ML estimates for possibly hypothetical materials (not simulated directly).

[ML-r²SCAN with HSE06's shift] amorphous As29Ag14Se57 (remark: a learned potential made the glass; this method failed a lab check): predicted Tauc optical gap = 1.13 eV
[ML-r²SCAN with HSE06's shift] glassy Si14.6Nb8.9Zr8.3O68.2 (remark: a learned potential made the glass; this method failed a lab check): predicted Tauc optical gap = 4.66 eV
[ML-r²SCAN with HSE06's shift] glassy Hf20.5Al10.8La4.7O64.1 (remark: a learned potential made the glass; this method failed a lab check): predicted Tauc optical gap = 5.68 eV
[ML-r²SCAN with HSE06's shift] glassy arsenic-tellurium-selenium (23 at.% As, 12 at.% Te and 65 at.% Se) (remark: a learned potential made the glass; this method failed a lab check): predicted Tauc optical gap = 1.28 eV
[ML-r²SCAN with HSE06's shift] amorphous Ge12Te78Se10 (remark: a learned potential made the glass; this method failed a lab check): predicted Tauc optical gap = 0.62 eV
[ML-r²SCAN with HSE06's shift] glassy Ti18.3Al10.9Si6O64.9 (remark: a learned potential made the glass; this method failed a lab check): predicted Tauc optical gap = 4.24 eV
[ML-r²SCAN with HSE06's shift] glassy Hf17Si8.7Zr7.7O66.7 (remark: a learned potential made the glass; this method failed a lab check): predicted Tauc optical gap = 5.50 eV
[ML-r²SCAN with HSE06's shift] amorphous Hf59W25Al16 oxynitride with 65% N (remark: a learned potential made the glass; this method failed a lab check): predicted Tauc optical gap = 2.95 eV